{"formula": "Ga3SbTe2Se", "sg": "Cm", "xc": "ML-HSE", "electronic permittivity": 9.6}